AlGaN₂(10-10) contacted by YSe by ML-r2SCAN with HSE06 band edges (remark: this method failed a lab check) → Schottky barrier height for electrons 1.6 eV
α-Ga₂O₃(0001) contacted by ScNiSi by ML-r2SCAN with HSE06 band edges (remark: this method failed a lab check) → Schottky barrier height for electrons 0.1 eV
c-BN(110) contacted by Zr₃Ir by ML-r2SCAN with HSE06 band edges (remark: this method failed a lab check) → Schottky barrier height for electrons 3.1 eV
ScPd on AlAs(110) by ML-r2SCAN with HSE06 band edges (remark: this method failed a lab check) → Schottky barrier height for electrons 0.7 eV
6H-SiC(000-1) contacted by TaB by ML-r2SCAN with HSE06 band edges (remark: this method failed a lab check) → Schottky barrier height for electrons 1.2 eV
4H-SiC(0001) contacted by YCu₂ by ML-r2SCAN with HSE06 band edges (remark: this method failed a lab check) → Schottky barrier height for electrons 1.3 eV
AlGaN₂(000-1) contacted by HfRh₃ by ML-r2SCAN with HSE06 band edges (remark: this method failed a lab check) → Schottky barrier height for electrons 2.0 eV
BP(001) contacted by Bi by ML-r2SCAN with HSE06 band edges (remark: this method failed a lab check) → Schottky barrier height for electrons 1.1 eV
β-Ga₂O₃(100) contacted by ZrW₂ by ML-r2SCAN with HSE06 band edges (remark: this method failed a lab check) → Schottky barrier height for electrons 0.2 eV
AlGaN₂(10-10) contacted by Pd₂As by ML-r2SCAN with HSE06 band edges (remark: this method failed a lab check) → Schottky barrier height for electrons 2.2 eV
ZnO(0001) contacted by La₃In by ML-r2SCAN with HSE06 band edges (remark: this method failed a lab check) → Schottky barrier height for electrons -0.3 eV
AlGaN₂(000-1) contacted by Zr₃Si₂ by ML-r2SCAN with HSE06 band edges (remark: this method failed a lab check) → Schottky barrier height for electrons 1.7 eV